These calculated values have been blurred a little, so none is exact.

Entry for Fe_Ga–As_N in wurtzite gallium nitride (No. 186): approximate DFT-HSE06 binding energy (positive if they attract) (Fermi level at mid-gap) = about 0.2 eV.
Evaluating the binding energy (positive if they attract) (Al_Y(0) + Ca_Y(-1) → Al_Y–Ca_Y(-1)) for Ca_Y–Al_Y in bixbyite yttria with approximate DFT-HSE06 gives about 0.0 eV.
According to approximate DFT-HSE06, the binding energy (positive if they attract) (Fermi level at mid-gap) for Hf_Si–Al_Si in beta-silicon nitride equals about 0.15 eV.
For V_Al–Ca_La in rhombohedral LAO (No. 167) (remark: the host may rearrange around Ca_La–v_Al(0); the host may rearrange around v_Al(+1)), the binding energy (positive if they attract) (Ca_La(-1) + v_Al(+1) → Ca_La–v_Al(0)) at the approximate PBE0 level of theory is about 1.38 eV.
What does approximate DFT-HSE06 give for the binding energy (positive if they attract) (Au_Si(0) + F_i(-1) → Au_Si–F_i(-1)) of F_i–Au_Si in silicon-I? 0.80 eV.
The approximate PBE0 number for the binding energy (positive if they attract) (N_O(-1) + Zn_Al(-1) → N_O–Zn_Al(-2)) of N on O's site next to Zn on Al's site in α-Al2O3 (R-3c) is -0.31 eV.
For a system consisting of V_Al–Mg_Al in sapphire (aluminum oxide) (remark: Mg_Al–v_Al(0) can rearrange into a lower defect; Mg_Al–v_Al can rearrange into a lower defect; the host may rearrange around v_Al(+1); v_Al can rearrange into a lower defect), the approximate PBE0 binding energy (positive if they attract) (Mg_Al(-1) + v_Al(+1) → Mg_Al–v_Al(0)) is 0.61 eV.
In this work, the binding energy (positive if they attract) (In_Si(-1) + Co_i(+1) → In_Si–Co_i(0)) for In on Si's site next to interstitial Co in diamond cubic Si (Fd-3m) at the approximate DFT-r2SCAN level is about 0.69 eV.
The approximate PBE0 number for the binding energy (positive if they attract) (In_Hf(+1) + Sn_Hf(0) → In_Hf–Sn_Hf(+1)) of Sn_Hf–In_Hf in monoclinic hafnia (remark: the host may rearrange around In_Hf–Sn_Hf(+1); the host may rearrange around In_Hf(+1)) is 0.34 eV.
The table lists the approximate DFT-HSE06 binding energy (positive if they attract) (C_O(-1) + Li_i(+1) → C_O–Li_i(0)) for Li_i–C_O in monoclinic hafnia as about 1.00 eV.
Going by approximate DFT-HSE06, the binding energy (positive if they attract) (La_Al(0) + Ti_Al(-1) → La_Al–Ti_Al(-1)) for Ti_Al–La_Al in α-aluminum oxide should be 0.49 eV.
In the approximate DFT-r2SCAN description of H_i–C_Al in alpha-aluminum oxide (No. 167) (remark: C_Al–H_i(-2) has rearranged away from the named sites), the binding energy (positive if they attract) (C_Al(-1) + H_i(-1) → C_Al–H_i(-2)) is 4.15 eV.
We report the approximate PBE0 binding energy (positive if they attract) (N_O(0) + Na_Zn(-1) → N_O–Na_Zn(-1)) for N on O's site next to Na on Zn's site in wurtzite ZnO (P63mc) (remark: a level of Na_Zn may be missing) as about 0.5 eV.
The entry for Cl_O–Al_Zn in B4 zinc oxide records the approximate DFT-HSE06 binding energy (positive if they attract) (Al_Zn(+1) + Cl_O(+1) → Al_Zn–Cl_O(+2)) as -0.51 eV.
For Sr on Hf's site next to a vacancy of O in HfO2 (Pca21), the approximate PBE0 binding energy (positive if they attract) (Sr_Hf(-2) + v_O(0) → Sr_Hf–v_O(-2)) is about 0.6 eV.
The short answer is that the approximate DFT-r2SCAN binding energy (positive if they attract) (In_Si(-1) + Fe_i(+1) → In_Si–Fe_i(0)) for Fe_i–In_Si in diamond cubic silicon is 0.76 eV.
